SrBaSi₄O₄N₄ (P1) / ML-r2SCAN / ε_inf 3.4
NaTlS (Pnma) / ML-r2SCAN / ε_inf 6.7
ScMgCuS₃ (P-1) / ML-r2SCAN and r2SCAN+rVV10 / ε_inf 7.6
CdNi₈Co₃P₈O₃₂ (P1) / ML-HSE06 / ε_inf 3.2